| formula | symmetry | case | functional | remark | result |
|---|---|---|---|---|---|
| SrZrxTi1−xO3 (x = 0.5)/LaxY1−xScO3 (x = 0.5) interface on a (001) PbSnO3 substrate | - | - | an ML model of a dielectric-dependent hybrid with spin–orbit coupling | this method failed a lab check | VBO (SrZr0.5Ti0.5O3 − La0.5Y0.5ScO3) -0.10 eV |
| ordered Hg0.4Cd0.6Se0.2S0.8 | I-4m2 | - | ML-HSE06 | - | ΔEf -0.55 eV per atom |
| amorphous Hf0.6Y0.4O1.8 on InAs | - | - | ML-r2SCAN with hybrid band edges | a learned potential made the glass; this method failed a lab check | CBO (Hf0.6Y0.4O1.8 − InAs) 3.40 eV |
| fcc Au(100) on an orthorhombic Sb2Se3(101) substrate | - | - | ML-r2SCAN+rVV10 with HSE06 band edges | this method failed a lab check | n-SBH 0.47 eV |
| IrV | P2_1/c | - | ML-r2SCAN | - | predicted band gap 0.00 eV |
| Hf(0001)/Y2SiO5(−111) (X2 oxyorthosilicate structure) stack | - | - | ML-r2SCAN+rVV10 | this method failed a lab check | ideal work of separation (W_sep) 1.74 J/m2 |
| non-crystalline aluminum gallium oxide (Al0.69Ga0.31O1.5) | - | - | ML-r2SCAN with HSE06's shift | a learned potential made the glass; this method failed a lab check | predicted optical band gap Eg from the Tauc plot 4.43 eV |
| non-crystalline aluminum yttrium silicon oxide (Y/(Al+Y+Si) = 0.36, Si/(Al+Y+Si) = 0.27) | - | - | ML-r2SCAN | a learned potential made the glass | predicted bandgap with tail states 4.49 eV |
| Ni12Ga7GeAs4 | P-6m2 | - | ML-r2SCAN | - | bulk elastic modulus 149 GPa |
| Ru(0001)/Mo2C(101) (ζ-Fe2N structure) stack | - | - | ML-r2SCAN+rVV10 | this method failed a lab check | ideal work of separation (W_sep) 4.55 J/m2 |
| K3Ag3As2 | R-3m | K_i center | ML-r2SCAN+rVV10 with HSE06 band edges | further charges may be stable | (0/+1) CTL above the VBM 1.64 eV |
| non-crystalline NbON (33.5 at.% Nb, 31.9 at.% O and 34.6 at.% N) | - | - | ML-r2SCAN | a learned potential made the glass | static k value 32.7 |
| AlSe (aluminum monoselenide) | P6_3mc | aluminum–selenium anti-site defect pair, charge: 0 | ML-r2SCAN+rVV10 | - | formation energy of a close antisite pair 5.03 eV |
| orthorhombic Ag3Sn(100) on a tetragonal Ba2OTe(001) substrate | - | - | ML-r2SCAN+rVV10 with HSE06 band edges | this method failed a lab check | n-SBH 0.87 eV |
| BiSc2NbO8 | Cmmm | - | ML-HSE06 | - | predicted band gap 2.07 eV |
| MgMn3In2F14 | Cmcm | (001)-oriented surface | ML-r2SCAN+U | - | surface energy γ 0.63 J/m2 |